Rough figures, taken from calculations and perturbed at random

monoclinic HfO₂ (P2₁/c, #14), Cuᵢ–Y_{Hf} complex by approximate HSE06 => pairing energy (Y_{Hf}⁻ + Cuᵢ³⁺ → (Y_{Hf}-Cuᵢ)²⁺, positive = bound) 0.81 eV
AlN (P63mc), Li migration by the interstitial mechanism, wurtzite, charge +1 by approximate r²SCAN => migration energy (E_m) parallel to [0 0 1] 1.38 eV
θ-Al₂O₃ (C2/m, #12), vacancy-assisted diffusion of substitutional Ge on Al sites, q = -2 by approximate r²SCAN => migration energy (E_m) parallel to [0 1 0] 3.31 eV
HfZrO4 (Pc), Sr on Hf's site next to Y on Zr's site, an ordered alloy by approximate HSE06 => pairing energy (Fermi level at the conduction band minimum, positive = bound) -0.36 eV
diamond cubic Si, Te_{Si}–Bi_{Si} complex by approximate HSE06 => pairing energy (Bi_{Si}⁰ + Te_{Si}⁰ → (Bi_{Si}-Te_{Si})⁰, positive = bound) 0.45 eV
wurtzite GaN (P63mc), C on Ga's site next to interstitial F by approximate HSE06 (remark: C_Ga–F_i can rearrange into a lower defect; F_i can rearrange into a lower defect) => pairing energy (C_{Ga}⁺ + Fᵢ⁻ → (C_{Ga}-Fᵢ)⁰, positive = bound) 1.42 eV
β-Ga₂O₃, In_{Ga}–C_{O} complex by approximate HSE06 => (0/−) defect level above the top of the valence band 3.34 eV